Task: estimate the ML-GGA-PBEsol result for the (001) face of Ga₂Hg₂Pt₂Rh (No. 139).
Answer: work function 4.52 eV

Task: estimate the ML-r2SCAN+rVV10 result for AsBa₂CuO (No. 11) (evaluated at temperature T = 300 K).
Answer: isotopically pure lattice thermal conductivity 2.47 W/(m K)

Task: estimate the ML-r2SCAN+rVV10 result for the (011̄2) face of Ga₇Te₁₀ (No. 155).
Answer: surface energy 0.43 J/m²

Q: What does ML-r2SCAN+rVV10 with HSE06 band edges give for ScCl₃(0001)/Cu₂GeSe₃(010)?
A: The valence offset (film less substrate) is -3.38 eV.

Task: estimate the ML-GGA-PBEsol result for the (111) surface of LiInZn3Al4 (P4/mmm).
Answer: work function 3.99 eV

Task: estimate the ML-HSE result for IrP₂Si₃ (No. 1).
Answer: electronic permittivity 13.9

Task: estimate the ML-r²SCAN result for La2YTh4N7 (P1).
Answer: bulk modulus 161 GPa

Q: What does ML-r2SCAN+rVV10 give for GaLa₃O₆ (No. 36)?
A: The static dielectric constant is 16.5.

Q: What does ML-HSE give for ordered Mg₀.₅Cd₀.₅Te₀.₅S₀.₅ (No. 67)?
A: The estimated band gap is 2.30 eV.

Q: What does ML-r2SCAN+U give for Ag₃CuO₁₆Ti₄ (No. 2)?
A: The shear modulus is 54 GPa.

Task: estimate the ML-r2SCAN on a learned potential's paths result for oxygen vacancy (V_O) diffusion in Nb₄O₁₅Ta₂ (No. 68) (ion charge: -2, path: the easiest).
Answer: migration barrier 1.06 eV

Task: estimate the ML-r²SCAN result for La3Ir3Ga8 (Immm).
Answer: estimated band gap 0.00 eV

Task: estimate the ML-r²SCAN result for the neutral palladium vacancy in AgPd₂Y (No. 225) (Pd-rich conditions).
Answer: formation energy 1.23 eV

Task: estimate the ML-r²SCAN result for the (105) surface of AcVO4 (I41/amd) (from the bulk band edges).
Answer: ionization energy 7.26 eV

Q: What does ML-r2SCAN+rVV10 give for amorphous zirconium-germanium-tellurium (31 at.% Zr, 16 at.% Ge and 53 at.% Te) (remark: a learned potential made the glass)?
A: The formation energy is -0.51 eV/atom.

Q: What does ML-r2SCAN+rVV10 give for Pb₃S₁₄ScTh₃Tl₆ (No. 10)?
A: The hole mass is 0.55 m_e.